Note: every value here is a machine-learned estimate of the named method's result; none was calculated or measured. Some random noise has been added.

The ML-estimated HSE06 value of the stepwise interstitial binding energy for the Nb interstitial held at the dopant-decorated vacancy PV in germanium (remark: all defects neutral) is about 3.29 eV.
Here the relaxed work of separation for the Ni(001)-on-MgGa2O4(001) (spinel structure) interface carrying 4.3 atoms of Cl per square nanometre (remark: not checked against measurements) is given by ML-estimated r2SCAN as 0.1 J/m2.
ML-estimated HSE06 | a pair of adjacent defects in Si2N2O (Cmc21) comprising substitutional Pd on the N site and Cl substituting for O | pair binding energy (energy of the isolated neutral defects minus that of the neutral pair) | 3.8 eV
For reference, the ML-estimated HSE06 neutral-state binding energy for a pair of adjacent defects in bulk 2H-MoS2 comprising substitutional Zn on the Mo site and an interstitial N atom is 2.04 eV.
For the segregation energy (negative when the best interface site is more stable than a site inside the semiconductor) for the amorphous Y0.8Ta0.2O1.7/SiGe3(001) heterointerface hosting Be occupying one Si site (remark: an idealized interface; a learned potential made the glass), the ML-estimated r2SCAN value is -0.2 eV.
The ML-estimated r2SCAN+rVV10 relaxed interfacial work of separation for Al(001)/B-ended AlB2(0001) (aluminium diboride structure) with F at an areal density of 5.4 nm^-2 between film and substrate (remark: this method has passed no lab check, and failed one on pairs that react) is 1.9 J/m2.
We report the ML-estimated r2SCAN relaxed work of separation (cost per unit area of detaching the film, with the impurity on the more favourable face) for an overlayer of RuAl(110) on Al2O3(100) (β-gallia structure) with Cl at an areal density of 9.2 nm^-2 at the buried interface (remark: not checked against measurements) as 0.07 J/m².
The ML-estimated r2SCAN functional places the segregation energy per dopant atom for C at an interstitial site at an interface site in the V3Si (A15)/Ge(001) stack (remark: an idealized interface) at -3.2 eV.
ML-estimated r2SCAN+rVV10 | Al(111) on molybdenum disilicide-type MoSi2(001) with S impurities at 1.3e15 cm⁻² where the two meet (remark: this method has passed no lab check, and failed one on pairs that react) | relaxed work of separation (impurity left on the energetically preferred surface) | about 1.8 J/m2
In ML-estimated r2SCAN, the work of separation (relaxed, with the impurity staying on whichever surface gives the lower energy) associated with the Ni(001)-on-SiC(110) (zinc blende structure) interface carrying Ti at 1/2 monolayer coverage (remark: not checked against measurements) is 3.39 J/m2.
Within ML-estimated HSE06, the pair binding energy (energy of the isolated neutral defects minus that of the neutral pair) for an extra Ni atom between lattice sites adjacent to the Sr_Si substitutional defect in silicon comes to 2.10 eV.
